Estimates, from a fitted model

For each compound: ML-estimated Poisson's ratio σ; ML-estimated volume per atom [Å³]; ML-estimated indentation hardness [GPa]
Cs7Pt2, 0.32 63 0.371
SbRh4, 0.35 15.0 3.18
Mg0.97Mn0.03H2O2 (P-3m1), 0.17 8.2 3.78
Pb2Fe(LaO3)2 (C2/m), 0.31 15.8 3.79
La2HoNbSe7, 0.28 25 2.70
K5I5Cl4, 0.33 37 0.378
V2WO7, 0.28 12.8 7.6
Sr2Sc2O5, 0.28 14.5 7.8